ML estimates for materials that may not exist (not first-principles results).

1. amorphous Si37Y34Sr21Ti8 oxide: an ML model of a learned potential dens. 3.95 g/cc
2. ZrPdTiS$_{4}$ (zirconium palladium titanium sulfide) (Cm, #8): ML-r²SCAN (remark: without LO-TO splitting) maximum zone-center phonon frequency (no LO-TO splitting) 388 cm-1
3. a-Te-Sb (14 at.% Sb, balance Te): ML-r2SCAN+D3 (remark: a learned potential made the glass) ΔE$_{f}$ 0.07 eV/atom
4. HgSO$_{4}$ (Pmn2$_{1}$, #31), neutral vacant oxygen site, O-rich conditions: ML-r²SCAN formation energy 2.04 eV
5. I41/amd Mo2N(101) on I-42m Cu2HgGeS4(001): ML-r2SCAN+rVV10 with HSE06 band edges (remark: this method failed a lab check) Φ$_{Bn}$ 0.58 eV
6. La4Sb2O9 (Pbam): ML-r²SCAN hole mass 3.8 m0
7. MgB$_{2}$O$_{4}$ (I$\bar{4}$, #82): ML-r2SCAN and r2SCAN+rVV10 optical dielectric constant 2.85
8. amorphous titanium silicon zirconium scandium oxide (Ti$_{0.35}$Si$_{0.3}$Zr$_{0.27}$Sc$_{0.08}$O$_{1.96}$): ML-r2SCAN+rVV10 (remark: a learned potential made the glass) Young's modulus of elasticity 103 GPa
9. Mo(110)/diamond-type C(001) interface: ML-r2SCAN+rVV10 (remark: this method failed a lab check) ideal work of separation 4.42 J/m2
10. Lu$_{2}$Ge$_{4}$O$_{11}$ (C2/c, #15): ML-r²SCAN static relative permittivity 9.9
11. ZnVF6 (P-1): ML-r2SCAN+U and HSE06 optical dielectric constant 2.52
12. Ca$_{3}$Ga$_{3}$TaGe$_{2}$O$_{14}$ (P321, #150), tungsten on the tantalum site: ML-HSE06 (remark: further charges may be stable) transition level ε(0/−) measured from the VBM 4.66 eV
13. Sc$_{2}$C(10$\bar{1}$0)/Ba$_{2}$ZrS$_{4}$(001): ML-r2SCAN+rVV10 with HSE06 band edges (remark: this method failed a lab check) Φ$_{Bn}$ -0.96 eV
14. intermetallic Ir$_{3}$Pt (Im$\bar{3}$m, #229), (3 1 0)-oriented surface: ML-r²SCAN work function 5.30 eV
15. junction between AlSb$_{0.9375}$P$_{0.0625}$ and Ga$_{0.375}$In$_{0.625}$As, coherently strained to (001)-oriented GaSb: ML-HSE06 + spin-orbit coupling (remark: this method failed a lab check) ΔE$_{v}$ (AlP$_{0.0625}$Sb$_{0.9375}$ relative to In$_{0.625}$Ga$_{0.375}$As) 0.00 eV
16. a-As-Si-Te-Sb-Se (21 at.% Si, 19 at.% Te, 18 at.% Sb and 6 at.% Se, balance As): ML-r2SCAN+D3 (remark: a learned potential made the glass) predicted band gap E$_{g}$ excluding band-tail states 1.21 eV